ML-r2SCAN with hybrid band edges gives a-Hf0.6Ga0.4O1.8 on a single-layer WSe2 substrate (remark: a learned potential made the glass; this method failed a lab check) an electron barrier of 0.9 eV.
ML-r2SCAN with hybrid band edges gives a-Ti0.9Al0.1O1.42N0.35 on a single-layer MoS2 substrate (remark: a learned potential made the glass; this method failed a lab check) an electron barrier of 0.4 eV.
ML-r2SCAN with hybrid band edges predicts that a-Si0.8Sc0.2O1.9 on an InAs substrate (remark: a learned potential made the glass; this method failed a lab check) has an electron barrier of 4.9 eV.
ML-r2SCAN with hybrid band edges gives a-Ho0.7Mg0.3O1.35 on a SiGe substrate (remark: a learned potential made the glass; this method failed a lab check; 4f levels left out) an electron barrier of 2.0 eV.
ML-r2SCAN with hybrid band edges predicts that amorphous Zr0.8Nb0.2O2.1 on 4H-SiC (remark: a learned potential made the glass; this method failed a lab check) has an electron barrier of 0.0 eV.
ML-r2SCAN with hybrid band edges predicts that a-Si0.6Sc0.4N1.5 on a 4H-SiC substrate (remark: a learned potential made the glass; this method failed a lab check) has an electron barrier of 0.6 eV.
ML-r2SCAN with hybrid band edges predicts that amorphous YNdO3 on Si (remark: a learned potential made the glass; this method failed a lab check; 4f levels left out) has an electron barrier of 1.7 eV.
ML-r2SCAN with hybrid band edges predicts that amorphous Al0.8Ga0.2O1.5 on monolayer WS2 (remark: a learned potential made the glass; this method failed a lab check) has an electron barrier of 1.2 eV.
ML-r2SCAN with hybrid band edges gives a-Hf0.8Nb0.2O2.1 on a SiGe substrate (remark: a learned potential made the glass; this method failed a lab check) an electron barrier of 1.3 eV.
ML-r2SCAN with hybrid band edges predicts that a-Al0.9Zr0.1O1.13N0.28 on a Ge substrate (remark: a learned potential made the glass; this method failed a lab check) has an electron barrier of 2.5 eV.
ML-r2SCAN with hybrid band edges predicts that a-Nb0.7Er0.3O2.2 on a GaN substrate (remark: a learned potential made the glass; this method failed a lab check; 4f levels left out) has an electron barrier of 1.0 eV.
ML-r2SCAN with hybrid band edges predicts that a-GaTaO4 on a 4H-SiC substrate (remark: a learned potential made the glass; this method failed a lab check) has an electron barrier of 0.4 eV.
ML-r2SCAN with hybrid band edges predicts that amorphous Zr0.6Sc0.4O1.8 on Ga2AsSb (remark: a learned potential made the glass; this method failed a lab check) has an electron barrier of 2.2 eV.
ML-r2SCAN with hybrid band edges predicts that a-Sn0.6Hf0.4O1.71N0.19 on a GaN substrate (remark: a learned potential made the glass; this method failed a lab check) has an electron barrier of -0.2 eV.
ML-r2SCAN with hybrid band edges gives a-Ba0.9Al0.1O1.05 on a single-layer WSe2 substrate (remark: a learned potential made the glass; this method failed a lab check) an electron barrier of 2.4 eV.
ML-r2SCAN with hybrid band edges gives a-Al0.5Y0.5O1.09N0.27 on a GaN substrate (remark: a learned potential made the glass; this method failed a lab check) an electron barrier of 1.6 eV.
ML-r2SCAN with hybrid band edges predicts that a-Si0.7Al0.3O0.74N0.74 on a GaN substrate (remark: a learned potential made the glass; this method failed a lab check) has an electron barrier of 2.8 eV.
ML-r2SCAN with hybrid band edges gives a-Pr2O3 on a single-layer MoSe2 substrate (remark: a learned potential made the glass; this method failed a lab check; 4f levels left out) an electron barrier of 3.1 eV.
ML-r2SCAN with hybrid band edges predicts that amorphous La0.8N0.2O1.7 on monolayer WS2 (remark: a learned potential made the glass; this method failed a lab check) has an electron barrier of 2.9 eV.
ML-r2SCAN with hybrid band edges predicts that a-Hf0.6Sc0.4O1.8 on a 4H-SiC substrate (remark: a learned potential made the glass; this method failed a lab check) has an electron barrier of 0.8 eV.
ML-r2SCAN with hybrid band edges predicts that amorphous Ga2Zr2O7 on monolayer MoS2 (remark: a learned potential made the glass; this method failed a lab check) has an electron barrier of 1.5 eV.
ML-r2SCAN with hybrid band edges gives amorphous Al0.7Si0.3O0.66N0.66 on Si (remark: a learned potential made the glass; this method failed a lab check) an electron barrier of 1.4 eV.
ML-r2SCAN with hybrid band edges gives a-Si0.8Nb0.2O2.1 on an InGaAs2 substrate (remark: a learned potential made the glass; this method failed a lab check) an electron barrier of 3.0 eV.
ML-r2SCAN with hybrid band edges gives a-Nb0.8Ge0.2O1.2 on a SiGe substrate (remark: a learned potential made the glass; this method failed a lab check) an electron barrier of 0.6 eV.
ML-r2SCAN with hybrid band edges gives amorphous Ge2Nb2O9 on monolayer MoS2 (remark: a learned potential made the glass; this method failed a lab check) an electron barrier of 0.8 eV.
ML-r2SCAN with hybrid band edges gives amorphous Si0.9Sc0.1O1.95 on GaN (remark: a learned potential made the glass; this method failed a lab check) an electron barrier of 4.0 eV.
ML-r2SCAN with hybrid band edges gives amorphous Nd2Si2O7 on GaN (remark: a learned potential made the glass; this method failed a lab check; 4f levels left out) an electron barrier of 2.7 eV.
ML-r2SCAN with hybrid band edges gives a-PTaO5 on a Ge substrate (remark: a learned potential made the glass; this method failed a lab check) an electron barrier of 2.1 eV.
ML-r2SCAN with hybrid band edges gives a-Hf0.6Zr0.4O2 on a 4H-SiC substrate (remark: a learned potential made the glass; this method failed a lab check) an electron barrier of 0.6 eV.
ML-r2SCAN with hybrid band edges gives a-Ho0.7Hf0.3O1.65 on a GaN substrate (remark: a learned potential made the glass; this method failed a lab check; 4f levels left out) an electron barrier of 1.5 eV.
ML-r2SCAN with hybrid band edges gives a-Zr0.9Al0.1O1.95 on a Si substrate (remark: a learned potential made the glass; this method failed a lab check) an electron barrier of 1.2 eV.
ML-r2SCAN with hybrid band edges gives a-GeHfO4 on a GaN substrate (remark: a learned potential made the glass; this method failed a lab check) an electron barrier of 1.6 eV.